Values estimated by a neural network for materials that may not exist (not calculations).

YTi3Cd4Ir6Rh2 (Fm-3m) by ML-PBEsol → bulk modulus 196 GPa
AlBeN4PZn (No. 33) by ML-r2SCAN → bulk modulus 212 GPa
Ca8InMg2 (No. 44) by ML-r2SCAN → bulk modulus 22.9 GPa
C8H12O2 (No. 2) by ML-r²SCAN+rVV10 → bulk modulus 11.8 GPa
BiSn3Te4 (No. 221) by ML-r²SCAN+rVV10 → bulk modulus 47.0 GPa
AgGe3Mg3O12P (No. 2) by ML-r2SCAN → bulk modulus 115 GPa
Sc5MgB4C4 (R-3m) by ML-r2SCAN → bulk modulus 147 GPa
Mn7Ni (No. 139) by ML-r2SCAN → bulk modulus 92 GPa
AsNi6Rh4Sb2Si8 (No. 227) by ML-r2SCAN → bulk modulus 174 GPa
Hf2Pd4Se11Sn5 (No. 164) by ML-r2SCAN → bulk modulus 47.3 GPa
Bi6Ca2Pt4Sr3Zn2 (No. 164) by ML-r2SCAN → bulk modulus 58 GPa
Mg7Rb2Te8 (No. 115) by ML-r²SCAN+rVV10 → bulk modulus 28.8 GPa